formula  space group  theory  remark  result
In₁₆GaCu₃SO₁₇  #129  ML-r2SCAN  -  formation energy per atom -1.4 eV/atom
PbZr0.5Sn0.5O3/La0.5Bi0.5InO3 on LaAl0.5Ga0.5O3(001)  -  an ML model of a dielectric-dependent hybrid with spin–orbit coupling  this method failed a lab check  ΔEv (PbZr₀.₅Sn₀.₅O₃ relative to La₀.₅Bi₀.₅InO₃) -0.1 eV
Na₂Ni₂Mo₃O₁₂  #13  ML-r2SCAN+U  -  compression modulus 65 GPa
Li₂MgGe  #216  ML-r2SCAN+rVV10  -  estimated band gap 0.4 eV
4H-SiC with an a-La₀.₅Zr₀.₅Te₁.₅N₀.₁₇ overlayer  -  ML-r2SCAN with hybrid band edges  a learned potential made the glass; this method failed a lab check  ΔEc (La₀.₅Zr₀.₅Te₁.₅N₀.₁₇ relative to 4H-SiC) 0.2 eV
Hf₄GaSi  #124  ML-r2SCAN  -  free-carrier plasma frequency 3.6 eV
amorphous As27Sb15Ge10Se48  -  ML-r2SCAN+D3  a learned potential made the glass  estimated band gap Eg excluding band-tail states 1.5 eV
non-crystalline Hf-Si-Al-O-N (cation ratio Hf:Si:Al = 59:33:8, N/(N+O) = 0.13)  -  ML-r2SCAN+rVV10  a learned potential made the glass  density 6.8 g/cm^3